Please note that all values here are machine-learned estimates of the indicated method's results, not actual calculations or measurements. Some random noise has been added.

With ML-predicted HSE06, the binding energy Eb for neutral defects (energy released on pairing) for a nearest-neighbor V_Ge–Sc_Ge pair in zinc-blende Si0.5Ge0.5 (F-43m, an ordered alloy) is 2.96 eV.
The work of separation after relaxation that ML-predicted r²SCAN assigns to NiAl(110) on MoB(110) with 8.1 atoms of Cl per square nanometre where the two meet (remark: not checked against measurements) is about 0.5 J/m².
Property: binding energy (positive if they attract) (between neutral defects); system: a tellurium–tantalum defect pair (Te_As–Ta_i) in zinc blende AlAs; ML-predicted HSE06 value: about 0.2 eV.
Here the segregation energy (dopant energy at the best interface site minus that inside the semiconductor) for substitutional Mg on the Si site at the junction of Y3Ge5 and Si(111) (remark: an idealized interface) is given by ML-predicted r²SCAN as -1.9 eV.
Within ML-predicted HSE06, the interstitial trapping energy (energy before capture minus energy after, neutral charge states throughout) for a single N interstitial held at a vacancy whose nearest neighbours include four Ge in silicon-I comes to 2.9 eV.
According to ML-predicted r2SCAN+rVV10, the relaxed work of adhesion for Ta(110) bonded to ZrO2-ended BaZrO3(001) with 11.4 atoms of B per square nanometre in between (remark: this method failed a lab check: a work of adhesion's change between two substrates) equals 1.49 J/m².
With the ML-predicted r²SCAN functional, the separation energy per unit area (after relaxation, impurity kept on the side that minimizes the energy) for Sn(100)/Ti-ended Ti2GaC(0001) with N at an areal density of 8.2 nm^-2 between film and substrate (remark: not checked against measurements) works out to 0.99 J/m².
When a film of TiAl(101) on polar orthorhombic hafnia-type ZrO2(210) with 1/3 ML of O at the interface (remark: not checked against measurements) is treated with ML-predicted r²SCAN, the relaxed interfacial work of separation is 1.4 J/m².
